A fitted model's guesses (not calculations)

ML-r²SCAN+rVV10 run on C16H10Cl2F4N2 [No. 2] finished: electron band mass = 5 m_0
ML-r²SCAN run on K2ZnSiSe4 [No. 60] finished: electron band mass = 0.5 m_0
ML-r²SCAN+U+rVV10 run on calcium bromide [No. 166] finished: electron band mass = 0.8 m_0
ML-r²SCAN+rVV10 run on V5H5O4Cl [No. 2] finished: electron band mass = 8 m_0
ML-r²SCAN run on InTa2F11 [No. 1] finished: electron band mass = 8 m_0
ML-r²SCAN+rVV10 run on C5H4ClN3O2 [No. 62] finished: electron band mass = 6 m_0
ML-r²SCAN run on Pd2Nb2O7 [No. 15] finished: electron band mass = 1.2 m_0
ML-r²SCAN run on RaAlGe5O2N7 [No. 1] finished: electron band mass = 0.3 m_0
ML-r²SCAN run on BaH5N [No. 1] finished: electron band mass = 0.8 m_0
ML-r²SCAN, without spin-orbit coupling, over all directions run on SrVO3F [No. 62] finished: electron band mass = 3 m_0
ML-r²SCAN run on K3Sc3Be2Fe3H22 [No. 2] finished: electron band mass = 3 m_0
ML-r²SCAN run on LiNd(SO4)2 [No. 2] finished: electron band mass = 4 m_0
ML-r²SCAN run on Na2CaV4O12 [No. 125] finished: electron band mass = 10 m_0
ML-r²SCAN+U run on Be2WO4 [No. 15] finished: electron band mass = 4 m_0
ML-r²SCAN run on PrDyAg2S2O2 [No. 5] finished: electron band mass = 0.4 m_0
ML-r²SCAN run on KNa2GdBr6 [P21] finished: electron band mass = 48 m_0